Surrogate-model predictions

diamond cubic Si (Fd-3m), interstitial F next to interstitial Li by ML-DFT-HSE06 → binding energy (positive if they attract) (between neutral defects) 1.57 eV
C (Fd-3m), Be on C's site next to Li on C's site by surrogate DFT-HSE06 (remark: shallow levels aren't counted) → transition level above valence band (-2/-3) 4.58 eV
wurtzite GaN (P63mc), In-vacancy pair (In_Ga–V_N) by estimated DFT-HSE06 (remark: shallow levels aren't counted) → transition level above valence band (+3/+2) 0.16 eV
tetragonal SnO2 (P42/mnm), Pd_i migration, rutile, triply positive by surrogate DFT-HSE06 → migration barrier 0.88 eV